Q: What does ML-DFT (r2SCAN) give for Zr3Fe2Pt3 [Cmcm]?
A: The d(log moment)/d(log volume) is 0.97.

Q: What does ML-DFT (r2SCAN) give for GdRu2 [Fd-3m]?
A: The average sound velocity is 1.64 km/s.

Task: estimate the ML-DFT (r2SCAN) result for IrPd7Cu4 [P-1].
Answer: magnetization 0.076 T

Q: What does ML-DFT (r2SCAN) give for Sr2Y4Si4Ni18Pt5 [R-3m]?
A: The bandwidth of hyperbolic dispersion is 0.000 eV.